Estimated by a model fitted to DFT

- Pt2Ge3 (100) on barium ditelluride (100): ML-predicted r2SCAN+rVV10 (remark: this method failed a lab check: work of separation) interface separation energy 1.22 J/m²
- cobalt monosilicide (110) on RbSmSe2 (0001): ML-predicted r2SCAN+rVV10 (remark: this method failed a lab check: work of separation) interface separation energy 0.37 J/m²
- rhombohedral alumina (01-12) on scandium borate (10-14): ML-predicted r2SCAN+rVV10 interface separation energy 1.68 J/m²
- molybdenum digermanide (101) on c-BN (100): ML-predicted r2SCAN+rVV10 (remark: this method failed a lab check: work of separation) interface separation energy 2.49 J/m²
- barium metaplumbate (100) on cubic cadmium selenide (110): ML-predicted r2SCAN+rVV10 interface separation energy 1.14 J/m²
- cobalt distannide (100) on copper antimony disulfide (001): ML-predicted r2SCAN+rVV10 (remark: this method failed a lab check: work of separation) interface separation energy 0.59 J/m²
- Cmcm ZrGe2(010) on F-43m ZrCoBi(100): ML-predicted r2SCAN+rVV10 (remark: this method failed a lab check: work of separation) interface separation energy 2.91 J/m²
- lanthanum antimonide (100) on titanium aluminide (110): ML-predicted r2SCAN+rVV10 interface separation energy 1.53 J/m²